At the ML-HSE06 hybrid DFT level, Gd6Dy9Sc5P20 (space group P-4m2) (remark: 4f levels left out) shows a predicted energy gap of 0.00 eV.

At the ML-HSE06 hybrid DFT level, Cu2SbTe (space group P-6m2) shows a predicted energy gap of 0.00 eV.

According to ML-HSE06 hybrid DFT, TaCu2NiSb2Rh2 (space group P6/mmm) has a predicted energy gap of 0.00 eV.

At the ML-HSE06 hybrid DFT level, Ba2Ta7ZnPtO22 (space group Pmmm) shows a predicted energy gap of 1.32 eV.

At the ML-HSE06 hybrid DFT level, Mn3Sn(SeO3)8 (space group P-1) shows a predicted energy gap of 2.15 eV.

According to ML-HSE06 hybrid DFT, Cs2SrTlBr7 (space group Fmm2) has a predicted energy gap of 2.28 eV.

According to ML-HSE06 hybrid DFT, Ba2Cu(OH)6 (space group P21/c) has a predicted energy gap of 4.37 eV.

At the ML-HSE06 hybrid DFT level, Mn5SnBr6Cl6 (space group C2/m) shows a predicted energy gap of 3.71 eV.

At the ML-HSE06 hybrid DFT level, C10H9BrCuNS (space group P-1) shows a predicted energy gap of 2.88 eV.

At the ML-HSE06 hybrid DFT level, CaAl4 (space group I4/mmm) shows a predicted energy gap of 0.00 eV.

At the ML-HSE06 hybrid DFT level, Rb2Ca2SeS2 (space group R-3m) shows a predicted energy gap of 3.39 eV.

According to ML-DD-r2SCANH with spin-orbit coupling, LiSr3YMg3S8 (space group R-3m) has a predicted energy gap of 4.09 eV.

According to ML-HSE06 hybrid DFT, RhI3 (space group Pmmn) has a predicted energy gap of 1.47 eV.

At the ML-HSE06 hybrid DFT level, GaMn12SnO33 (space group Pmmm) shows a predicted energy gap of 0.00 eV.

At the ML-HSE06 hybrid DFT level, NiC8H12S4 (space group P-1) shows a predicted energy gap of 0.96 eV.

At the ML-HSE06 hybrid DFT level, Na6Sc3S8O4 (space group Cmc21) shows a predicted energy gap of 1.49 eV.

According to ML-HSE06 hybrid DFT, BaSeVSb3 (space group P21/m) has a predicted energy gap of 0.00 eV.

At the ML-GW (G0W0@r2SCAN) level, BaGaF5 (space group P212121) shows a predicted energy gap of 10.78 eV.

According to ML-HSE06 hybrid DFT, Cr2ZrO8 (space group Pmn21) has a predicted energy gap of 3.53 eV.

At the ML-HSE06 hybrid DFT level, CsLiPaS3 (space group P21/m) shows a predicted energy gap of 2.21 eV.

According to ML-G0W0 with spin-orbit coupling, Ca2Ge (space group Pnma) has a predicted energy gap of 0.88 eV.

According to ML-HSE06 hybrid DFT, Ru2O3 (space group R-3c) has a predicted energy gap of 0.51 eV.

According to ML-HSE06 hybrid DFT, CaCdBi2O4F2 (space group Cmcm) has a predicted energy gap of 3.00 eV.

According to ML-HSE06 hybrid DFT, Fe6TiO12 (space group P-1) has a predicted energy gap of 1.25 eV.